BaSrCu₂S₃ [Pmmm, No. 47] was studied in ML-r2SCAN, where its shear modulus equals 30.9 GPa. Hf2SeS3 [P-3m1] was studied in ML-r2SCAN+rVV10 (remark: without LO-TO splitting), where its highest phonon wavenumber at q = 0 (without LO–TO splitting) equals 325 cm^-1. Ti2SnS6 [P-31m] was studied in ML-r2SCAN, where its predicted Eg equals 0.26 eV. Cs₂ZnTe₂ [P4₂/mcm, No. 132] was studied in ML-r2SCAN and r2SCAN+rVV10, where its low-frequency dielectric constant equals 7.8. Within an ML model of a dielectric-dependent hybrid + spin-orbit coupling, β-In0.5Ga1.5O3/β-Al0.25In0.25Ga1.5O3 on β-Ga2O3(010) (remark: this method failed a lab check) is found to have a VBM of β-In₀.₅Ga₁.₅O₃ relative to β-Al₀.₂₅In₀.₂₅Ga₁.₅O₃ of 0.03 eV. an amorphous SiO₂/HfO₂ stack with an oxide layer whose cations are 75% niobium and 25% tellurium was studied in ML-r2SCAN (remark: a learned potential made the glass; this method failed a lab check; the HfO2 is largely crystalline), where its threshold voltage shift equals -0.476 V. Within ML-r2SCAN+rVV10, Nb₉Cd₂AsS₂₇O₈ [P2₁/c, No. 14] is found to have a predicted Eg of 1.20 eV. ScCo₄Al₈ [I4/mmm, No. 139] was studied in ML-r2SCAN, where its ΔHf equals -0.47 eV/atom. C₇H₁₄O₆P₂ [Cmm2, No. 35] was studied in ML-r2SCAN+rVV10, where its compression modulus equals 13.6 GPa. The (001) surface of Ta6NbPdSe [P4/nmm] was studied in ML-r2SCAN, where its E_ads(F) from r2SCAN equals 0.50 eV. Within ML-r2SCAN+rVV10, non-crystalline In₃₄As₃S₆₃ (at.%) (remark: a learned potential made the glass) is found to have a per-atom formation energy of -0.58 eV/atom. Li₈Mn₅PdPt₉ [P3m1, No. 156] was studied in ML-r2SCAN, where its shear modulus equals 49 GPa. Vac(Cd)⁰ in Au₇Cd [P4₂/mnm, No. 136] (Cd-rich) was studied in ML-r2SCAN, where its defect formation energy equals 1.06 eV. Within ML-r2SCAN, Sc₆SiSnC [P6̄2m, No. 189] is found to have an unscreened plasma frequency ωp from the r²SCAN functional of 1.96 eV. Within ML-r2SCAN, Ba₃Bi₂ZnO₉ [P3̄m1, No. 164] is found to have an unscreened plasma frequency of 0.99 eV. Within ML-r2SCAN+rVV10 with HSE06 band edges, R32 Ni3Se2(01-12) on Fm-3m GeTe(111) (remark: this method failed a lab check) is found to have an n-type Schottky barrier height of 0.45 eV. Sr2GeAl3 [Cm] was studied in ML-r2SCAN, where its shear modulus equals 35.9 GPa. Within ML-r2SCAN, beta-Li₃AsO₄ is found to have a r2SCAN electronic dielectric constant of 2.66. Within ML-r2SCAN, AcNaSe₂ [Cm, No. 8] is found to have a ΔHf of -1.97 eV/atom. Within ML-r2SCAN+rVV10, non-crystalline Hf₂₄N₁₁O₉H₅₆ (at.%, 2.102 g/cc) (remark: a learned potential made the glass) is found to have a Young's modulus of elasticity of 134 GPa. Within ML-r2SCAN+rVV10, non-crystalline GeO₂–Bi₂O₃–PbO–Al₂O₃ (39.5 mol% GeO₂, 17.8 mol% Bi₂O₃, 28.9 mol% PbO, 13.8 mol% Al₂O₃) (remark: a learned potential made the glass) is found to have a Young's modulus of elasticity of 49.8 GPa. Within ML-r2SCAN, Mo3Pd2C [P4132] (remark: without LO-TO splitting) is found to have a highest phonon wavenumber at q = 0 (without LO–TO splitting) of 575 cm^-1. LuB₂ in contact with 4H-SiC(0001̄) was studied in ML-r2SCAN with HSE06 band edges (remark: this method failed a lab check), where its n-type Schottky barrier height equals 1.08 eV. double-layer Sb₂SeS₂ was studied in ML-r2SCAN+rVV10 (remark: this method failed a lab check), where its W_sep equals 0.287 J m-2. Al on Sn's site in Zn2SnO4 [Imma] was studied in ML-HSE06 (remark: further charges may be stable), where its acceptor ionization energy (0/−) equals 0.51 eV. the Bi₂CAs (100) surface [Fd3̄m, No. 227] was studied in ML-r2SCAN+rVV10, where its E_surf equals 0.31 J m-2. Within ML-r2SCAN+U+rVV10, MnInBr₃ [Pnma, No. 62] (remark: without LO-TO splitting) is found to have a highest phonon wavenumber at q = 0 (without LO–TO splitting) of 205 cm^-1. Within ML-r2SCAN+rVV10, Ag(111) bonded to NbC(110) (remark: this method failed a lab check) is found to have an ideal work of separation of 2.45 J m-2. ZrTiCuZn [Pma2, No. 28] was studied in ML-r2SCAN, where its unscreened plasma frequency equals 2.61 eV. Ta₃Ni₉Au₃N₅ [P3m1, No. 156] was studied in ML-r2SCAN, where its predicted Eg equals 0.00 eV. O vacancy in La2ZnRhO6 [P21/c] was studied in ML-DD-RSH-CAM (remark: further charges may be stable), where its transition level ε(+/0) measured from the VBM equals 1.68 eV. Within ML-r2SCAN, K₂Pb(OH)₆ [R3̄, No. 148] is found to have a ΔHf of -1.24 eV/atom.